Compound; Symmetry; Theory; Optical reflectivity R at 550 nm [%]
Y3ThCu8; Pmm2; ML-r²SCAN; 58
Ca5Ga2Sn; I4/mcm; ML-r²SCAN; 53
Mn2CoSi; F-43m; ML-r²SCAN; 51
Au4Ir5Zn; P4/mmm; ML-r²SCAN; 66
Sb17Te3S30; Pmn2_1; ML-r2SCAN+rVV10; 37
LaAl2Ge10Pd; C2/m; ML-r²SCAN; 52
LaNaZnCu2; I-4m2; ML-r²SCAN; 61
Sr2IrGa6; P-3m1; ML-r²SCAN; 62
OsCoB2; Pmn2_1; ML-r²SCAN; 52
CeY2P2; I4/mmm; ML-r²SCAN; 32
BaRh2In5; C2; ML-r²SCAN; 55
LaYbCuIn; F-43m; ML-r²SCAN; 52
Zr17Ta8FeC2N8; P1; ML-r²SCAN; 50
Ba6Ta3Ga4Si2W3; P1; ML-r²SCAN; 46
Sr6Pt2Ag; P-31m; ML-r²SCAN; 63
NpCo2Ge2; I4/mmm; ML-r²SCAN; 43